Surrogate-model predictions for materials that may not exist (not calculations)

Sn₄AuSeTe₂ (P2/m, monoclinic) | ML-DFT-r2SCAN | optical dielectric constant (real part, 633 nm): -14
Mo6Co6C (Fd-3m) | ML-DFT-r2SCAN | optical dielectric constant (real part, 633 nm): -4